Machine-learning estimates for possibly hypothetical materials

We ran ML-r2SCAN+rVV10 on monoclinic Hg5Sb2Te8 (P21) and found that its bulk modulus B is 24.1 GPa. We ran ML-r2SCAN+rVV10 on orthorhombic CoISe (Pmmn) and found that its bulk modulus B is 36.8 GPa. We ran ML-r2SCAN on monoclinic Ge2OsSi10Y4Zr3 (Pm) and found that its bulk modulus B is 113 GPa. We ran ML-r2SCAN on LiAg4F5 (P3m1) and found that its bulk modulus B is 69 GPa. We ran ML-r2SCAN on rhombohedral Ag2YZn9 (R-3m) and found that its bulk modulus B is 97 GPa. When trigonal Ir2Mg6O9 (P-31m) is calculated with ML-r2SCAN, the bulk modulus B is 170 GPa. We ran ML-r2SCAN+rVV10 on rhombohedral Ba8Ni3Pd (R-3m) and found that its bulk modulus B is 11.8 GPa. When trigonal B4Ga2InNb4Ni6 (P-3m1) is calculated with ML-r2SCAN, the bulk modulus B is 192 GPa. We ran ML-r2SCAN on rhombohedral Ag2Ca2Pt4SiTa4 (R3m) and found that its bulk modulus B is 138 GPa. We ran ML-r2SCAN on monoclinic Cu2Mg11O13 (C2/m) and found that its bulk modulus B is 165 GPa. When Ca4V3O7 (P3) is calculated with ML-r2SCAN+U, the bulk modulus B is 136 GPa. When Ba3Zn6Ga11Ge19 (P31m) is calculated with ML-r2SCAN, the bulk modulus B is 63 GPa.